Estimated by a model fitted to DFT

| formula | method | remark | work of separation W<sub>sep</sub> [J m-2] |
|---|---|---|---|
| MgPdF<sub>6</sub>(0001) (R-3) on Fe<sub>2</sub>O<sub>3</sub>(0001) (R-3c) | ML-r²SCAN+rVV10 | - | 1.25 |
| TaMoN(001) (P4/nmm) on Sr<sub>4</sub>As<sub>2</sub>O(110) (I4/mmm) | ML-r²SCAN+rVV10 | this method failed a lab check: work of separation | 0.54 |
| I4/m Ta4N5(001) on Pm-3n V3Sb(100) | ML-r²SCAN+rVV10 | - | 3.29 |
| Zr<sub>5</sub>Si<sub>3</sub>(0001) (P6<sub>3</sub>/mcm) on Ti<sub>2</sub>InN(0001) (P6<sub>3</sub>/mmc) | ML-r²SCAN+rVV10 | - | 4.14 |
| Nb<sub>3</sub>Se<sub>4</sub>(10-10) (P6<sub>3</sub>/m) on Ca<sub>2</sub>SnO<sub>4</sub>(101) (Pbam) | ML-r²SCAN+rVV10 | this method failed a lab check: work of separation | 1.59 |
| MgSiAs<sub>2</sub>(101) (I-42d) on CdS(110) (F-43m) | ML-r²SCAN+rVV10 | - | 0.93 |
| P-421m BaTe3(001) on Fm-3m LaN(100) | ML-r²SCAN+rVV10 | - | 0.72 |
| film of Mg(0001) on SiO<sub>2</sub>(101) (α-cristobalite structure) | ML-r²SCAN+rVV10 | this method failed a lab check: a work of adhesion's change between two substrates | 0.17 |
| ZrN(100) (Fm-3m) on Mo<sub>3</sub>Te<sub>4</sub>(10-11) (R-3) | ML-r²SCAN+rVV10 | - | 1.5 |
| Nb<sub>2</sub>C(100) (Pnma) on Pr<sub>2</sub>O<sub>2</sub>S(0001) (P-3m1) | ML-r²SCAN+rVV10 | this method failed a lab check: work of separation | 1.72 |
| Ti<sub>2</sub>Se(100) (Pnnm) on CdS(110) (F-43m) | ML-r²SCAN+rVV10 | this method failed a lab check: work of separation | 2.13 |
| ZrNi<sub>3</sub>(0001) (P6<sub>3</sub>/mmc) on VIr<sub>3</sub>(111) (Pm-3m) | ML-r²SCAN+rVV10 | - | 5.69 |
| film of Pd(001) on MgF<sub>2</sub>(110) (rutile type) | ML-r²SCAN+rVV10 | this method failed a lab check: a work of adhesion's change between two substrates | 0.63 |
| YH<sub>2</sub>(110) (Fm-3m) on SrAg<sub>5</sub>(11-21) (P6/mmm) | ML-r²SCAN+rVV10 | - | 1.59 |
| MgAg(111) (Pm-3m) on Pb(111) (Fm-3m) | ML-r²SCAN+rVV10 | - | 1.47 |
| Bi(01-15) (R-3m) on ScPt(111) (Pm-3m) | ML-r²SCAN+rVV10 | - | 1.74 |